A fitted model's guesses for real and hypothetical materials.

Q: What does ML-r2SCAN+U give for a neutral oxygen vacancy in monoclinic AuUP2O8 (C2/m) (O-rich growth conditions)?
A: The defect formation energy is 3.74 eV.

Task: estimate the ML-r2SCAN result for the (110) surface of Ca2CoSi (P21/m).
Answer: surface energy 0.73 J/m2

Task: estimate the ML-r2SCAN result for the (20-1) face of monoclinic Ta3Ge (C2/c).
Answer: work function 4.16 eV

Q: What does ML-HSE06 give for the (210) face of monoclinic C3H18N9O8Ta (Pc) (from the bulk band edges)?
A: The ionization energy is 7.40 eV.

Task: estimate the ML-r2SCAN result for hexagonal Ga2Mn3Dy3Si (P-62m).
Answer: energy of formation -0.55 eV/atom

Task: estimate the ML model of the study of adsorption in HSE06+D4 (starting from r2SCAN's structures) result for the (113) face of tetragonal La5Ag2B2Ir2Pd3 (P4/mmm).
Answer: adsorption energy of CO by HSE06+D4 -2.24 eV

Q: What does ML-r2SCAN give for the (Cs_Bi + Bi_Cs) defect complex in monoclinic CsC8Bi3 (P2_1/m) (charge: 0)?
A: The energy to exchange two nearby atoms is 2.89 eV.

Q: What does ML-r2SCAN+rVV10 give for 1L-ZrNCl on a Pt(111) electrode?
A: The unrelaxed work of separation is 0.40 J/m².

Q: What does ML-r2SCAN give for triclinic VGaCa2O6 (P-1)?
A: The mean lattice thermal conductivity with one isotope of each element at 300 K by the Boltzmann equation in r2SCAN is 3.4 W/(m K).

Q: What does ML-r2SCAN give for rhombohedral BaGeF6 (R-3)?
A: The electronic permittivity by r2SCAN is 2.28.

Task: estimate the ML-r2SCAN+rVV10 result for RhIn13Sb13 (R3).
Answer: predicted band gap 0.00 eV

Task: estimate the ML-r2SCAN result for monoclinic MgI2O6 (P2_1) (remark: without LO-TO splitting).
Answer: top optical phonon 828 cm-1